Estimated by a model fitted to DFT

RuAl(110) on Al-ended Ti3AlC2(0001) (312 MAX structure) / estimated r2SCAN+rVV10 (remark: this method has passed no lab check, and failed one on pairs that react) / work of separation 4.07 J/m²
hexagonal NiSb (0001)/tetragonal Ga2Te5 (121) stack / estimated r2SCAN+rVV10 (remark: this method failed a lab check: work of separation) / work of separation 2.09 J/m²
R-3m RbNdS2(0001) on I4/mcm KInTe2(100) / estimated r2SCAN+rVV10 / work of separation 0.29 J/m²
rhombohedral Ti8C5 (01-12)/tetragonal TaMoN (001) stack / estimated r2SCAN+rVV10 / work of separation 4.29 J/m²
Zn (0001) on a W-terminated W2B (001) substrate / estimated r2SCAN+rVV10 (remark: this method has passed no lab check, and failed one on pairs that react) / work of separation 3.51 J/m²
bcc Li (110)/orthorhombic PdP2O6 (010) stack / estimated r2SCAN+rVV10 (remark: this method failed a lab check: work of separation) / work of separation 1.96 J/m²
Td-TaIrTe4 (001)/fcc Cu (111) stack / estimated r2SCAN+rVV10 / work of separation 1.08 J/m²
rhombohedral Y2C (0001)/A15 Nb3Au (111) stack / estimated r2SCAN+rVV10 / work of separation 2.72 J/m²
I4/mmm Pt2Si(112) on Fm-3m NaBr(100) / estimated r2SCAN+rVV10 (remark: this method failed a lab check: work of separation) / work of separation 0.45 J/m²
perovskite YScO3 (001)/trigonal Sm2O2S (01-11) stack / estimated r2SCAN+rVV10 / work of separation 1.36 J/m²
Fd-3m HfW2(111) on Pnma BaI2(001) / estimated r2SCAN+rVV10 (remark: this method failed a lab check: work of separation) / work of separation 1.15 J/m²
hexagonal NiAs (10-11)/tetragonal TaAs (101) stack / estimated r2SCAN+rVV10 / work of separation 3.46 J/m²